ML estimates for known or invented materials (not simulated directly):

ML-r2SCAN meta-GGA gives a solid solution of selenium in copper at a temperature of 400 K a grain-boundary segregation free energy ΔG_seg of -0.86 eV. ML-r2SCAN meta-GGA gives a solid solution of titanium in cobalt at a temperature of 400 K a grain-boundary segregation free energy ΔG_seg of -0.38 eV.